Formula	Theory	Remark	Work of separation [J/m^2]
Bi(0001) (R-3m) with a ZrS(001) (P4/nmm) overlayer	ML-r2SCAN+rVV10	this method failed a lab check	0.47
Cr(100) (Im-3m) with a Sr(0001) (P6_3/mmc) overlayer	ML-r2SCAN+rVV10	this method failed a lab check	1.46
PtSn2(111) (Fm-3m) with a CaF2(110) (Fm-3m) overlayer	ML-r2SCAN+rVV10	this method failed a lab check	0.44
Ibam Ba2ZnSb2(110) on Fd-3m Si(110)	ML-r2SCAN+rVV10	this method failed a lab check	1.06
BaZnO2(10-10) (P3_121) with an ErAs(100) (Fm-3m) overlayer	ML-r2SCAN+rVV10	this method failed a lab check	1.48
SrSe(100) (Fm-3m) with a KNdS2(10-11) (R-3m) overlayer	ML-r2SCAN+rVV10	this method failed a lab check	0.45
CdTe(110) (F-43m) with a Co2MnSn(100) (Fm-3m) overlayer	ML-r2SCAN+rVV10	this method failed a lab check	1.72
Fm-3m GeTe(110) on P-4m2 Si3Ge(110) [diamond structure (100)], fit 2	ML-r2SCAN+rVV10	this method failed a lab check	1.46